Estimates, from a fitted model

# ML-estimated ionization potential I_p [electronvolts]; ML-estimated formation enthalpy [eV per atom]; ML-estimated band gap [eV]; ML-estimated thermal conductivity κ [W/(m K)]; ML-estimated highest phonon frequency [cm⁻¹]
K2CsAs: 1.8 -0.48 0.90 0.63 126
ZrS0.53Se1.47: 6.4 -1.58 1.24 5.3 305
Ge0.52Eu0.48Sb4Te7: 4.9 -0.28 0.37 0.75 174